Machine-learned estimates follow: all values approximate what the named method would give, and none is a calculation or measurement. Some random noise has been added.

For the 1NN complex of Au on the Zn sublattice with Ge on the Zn sublattice in ZnS (F-43m), the ML-HSE06 neutral-pair binding energy is about 3.2 eV.
Based on ML-HSE06, the binding energy (separated minus paired, all defects neutral) for the O_i defect in the first coordination shell of an interstitial Ag atom in bulk 2H-WSe2 is estimated at -0.1 eV.
The table lists the ML-HSE06 pair binding energy for an empty Sc lattice site and the Sn_Sc substitutional defect in adjacent positions in the bixbyite Sc2O3 lattice (remark: all defects neutral) as 4.42 eV.
Here the association energy (energy released on pairing, with all species neutral) for an interstitial F atom and Si substituting for O side by side in ZnO is given by ML-HSE06 as about 2.6 eV.
ML-HSE06 puts the defect-defect binding energy for the first-neighbour pair formed by Fe on the Zr sublattice and a single Bi atom replacing O in zircon, ZrSiO4 (remark: all defects neutral) at 6.32 eV.
Based on ML-HSE06, the complex binding energy (sum of the two neutral formation energies minus that of the neutral pair) for a complex of Sc on the Zn sublattice and the Te-on-S substitution at nearest-neighbour separation in ZnS is estimated at 0.61 eV.
The entry for a pair of adjacent defects in zinc-blende BAs comprising a single Al interstitial and a single S atom replacing As records the ML-HSE06 binding energy (separated minus paired, all defects neutral) as about 0.64 eV.
Using ML-HSE06, we find that the neutral binding energy (referenced to the two isolated neutral defects, positive if pairing is favoured) for a pair of adjacent defects in θ-Al2O3 comprising a single Zn interstitial and the Si_Al substitutional defect is -0.62 eV.
For the Nb_In substitutional defect and substitutional Bi on the P site side by side in zinc-blende InP (remark: all defects neutral), we find the ML-HSE06 binding energy to be 0.71 eV.
In ML-HSE06, the association energy (energy released on pairing, with all species neutral) associated with substitutional As on the Se site and substitutional H on the Se site in adjacent positions in the monolayer MoSe2 lattice is about 1.1 eV.
For an interstitial Sc atom adjacent to Be on the Ga sublattice in In0.5Ga0.5As, with In and Ga in alternate (001) planes (the real alloy is mostly random), we find the ML-HSE06 pair binding energy (energy of the isolated neutral defects minus that of the neutral pair) to be 1.5 eV.
